Calculated results with some random noise added

Within approximate HSE06, the B_C-B_C complex in 4H-SiC (space group P63mc) is found to have a fixed-charge binding energy for B_C(0) + B_C(0) → B_C–B_C(0) of 1.15 eV.

Within approximate HSE06, the N_i defect next to Ti substituting for Hf in monoclinic HfO2 (space group P21/c) (remark: a lower state of Ti_Hf–N_i(-4) may be missing; Ti_Hf–N_i can rearrange into a lower defect; N_i(-3) can rearrange into a lower defect; the host may rearrange around N_i(-3); N_i can rearrange into a lower defect) is found to have a binding energy (positive if they attract) (Ti_Hf(-1) + N_i(-3) → Ti_Hf–N_i(-4)) of -0.17 eV.

C at a site normally held by Al paired with Mg at a site normally held by Al at nearest-neighbour distance in α-Al2O3 was studied in approximate HSE06 (remark: C_Al–Mg_Al(-6) can rearrange into a lower defect; C_Al–Mg_Al(-6) has rearranged away from the named sites; the host may rearrange around C_Al–Mg_Al(-6); some electrons of C_Al–Mg_Al(-6) may be the host's own; C_Al–Mg_Al(-6) may not be converged; the host may rearrange around C_Al(-3)), where its fixed-charge binding energy for C_Al(-3) + Mg_Al(-1) + 2 e⁻ → C_Al–Mg_Al(-6) equals -0.04 eV.

Within approximate HSE06, one O atom in place of a host N atom and a single S atom replacing N side by side in wurtzite GaN (space group P63mc) is found to have a binding energy with pair and constituents neutral of -0.25 eV.

Within approximate HSE06, the first-neighbour pair formed by As occupying one Si site and C at an interstitial site in silicon is found to have a binding energy (positive if they attract) (Fermi level at the conduction band's bottom) of 0.6 eV.

The Be_In-P_In complex in cubic InP (space group F-43m) was studied in approximate HSE06, where its binding energy when E_F lies at the conduction band's bottom equals -0.15 eV.

A complex of a Ge atom occupying a Si site and a Na interstitial in alpha-quartz SiO2 (space group P3221) was studied in approximate HSE06 (remark: the host may rearrange around Ge_Si–Na_i(-1); the host may rearrange around Na_i(-1)), where its defect-pair binding energy for Ge_Si(0) + Na_i(-1) → Ge_Si–Na_i(-1) equals 2.81 eV.

Within approximate HSE06, the nearest-neighbour configuration of C on the O sublattice and a single C atom replacing O in monoclinic ZrO2 (space group P21/c) (remark: a level of C_O–C_O may be missing) is found to have a pair binding energy at total charge -2 of 2.28 eV.

Within approximate HSE06, P on Se's site next to Re on W's site in bulk 2H-WSe2 (remark: the donor level of Re_W is probably too deep) is found to have a binding energy with pair and constituents neutral of 1.64 eV.

Within approximate HSE06, a H_i interstitial beside Mg in place of one C atom in diamond (C) is found to have a complex binding energy, Mg_C(0) + H_i(+1) → Mg_C–H_i(+1) of 3.15 eV.

Ga occupying one Sn site with Na occupying one Sn site as its nearest neighbour in alpha-SnO (space group P4/nmm) was studied in approximate HSE06, where its binding energy of the complex formed via Ga_Sn(+1) + Na_Sn(-1) → Ga_Sn–Na_Sn(0) equals 0.71 eV.

N on As's site next to interstitial H in ZB GaAs was studied in approximate HSE06, where its binding energy (positive if they attract) (N_As(0) + H_i(+1) + e⁻ → N_As–H_i(0)) equals 1.65 eV.

Ga on the Mg sublattice and substitutional Al on the Mg site side by side in rock-salt MgO was studied in approximate HSE06, where its binding energy at E_F = mid-gap equals -0.62 eV.

An interstitial O atom immediately neighbouring one Ge atom in place of a host Y atom in C-type Y2O3 was studied in approximate HSE06, where its complex binding energy for total charge -3 equals -0.33 eV.

Y on Al's site next to Zn on Al's site in wurtzite AlN (space group P63mc) was studied in approximate HSE06, where its fixed-charge binding energy (q = 0) equals -0.37 eV.

Within approximate HSE06, the first-neighbour pair formed by H at an interstitial site and an empty Si lattice site in zircon, ZrSiO4 (remark: the host may rearrange around v_Si–H_i(+1); v_Si(0) can rearrange into a lower defect; the host may rearrange around v_Si(0); v_Si can rearrange into a lower defect) is found to have a binding energy of the complex formed via v_Si(0) + H_i(+1) → v_Si–H_i(+1) of 1.95 eV.

A nearest-neighbor pair of gallium in place of one titanium atom and gallium on the titanium site in rutile TiO2 was studied in approximate HSE06 (remark: sensitive to the host's soft mode; Ga_Ti–Ga_Ti can rearrange into a lower defect), where its binding energy (positive if they attract) (between neutral defects) equals 0.76 eV.

Within approximate HSE06, a vacancy of Cu next to a vacancy of O in cuprite Cu2O (remark: the host may rearrange around v_Cu(0)) is found to have a binding energy of the neutral pair of -0.6 eV.

Within approximate HSE06, N on B's site next to a vacancy of B in bulk hexagonal BN (remark: v_B can rearrange into a lower defect) is found to have a Fermi-level-dependent binding energy at mid-gap of 1.85 eV.

Lithium at a zinc site next to a H_i interstitial in crystalline InGaZnO4, with Ga and Zn ordered in rows was studied in approximate HSE06, where its charge-conserving binding energy for Li_Zn(-1) + H_i(+1) → Li_Zn–H_i(0) equals 0.97 eV.

Si on N's site next to interstitial H in β-Si3N4 was studied in approximate HSE06, where its complex binding energy for total charge -2 equals 0.07 eV.

Within approximate HSE06, Na on Sr's site next to Sc on Ti's site in tetragonal SrTiO3 (remark: sensitive to the host's soft mode; the perfect host can distort, which the reference lacks; the host may rearrange around Na_Sr–Sc_Ti(0)) is found to have a stabilization energy of the pair in Na_Sr(-1) + Sc_Ti(-1) + 2 h⁺ → Na_Sr–Sc_Ti(0) of 0.65 eV.

A nearest-neighbor pair of a V_O vacancy and substitutional Al on the Zr sublattice in Hf0.5Zr0.5O2 in hafnia's polar orthorhombic form, with Hf and Zr in alternate (001) planes was studied in approximate HSE06, where its binding energy evaluated at the conduction band's bottom equals -0.27 eV.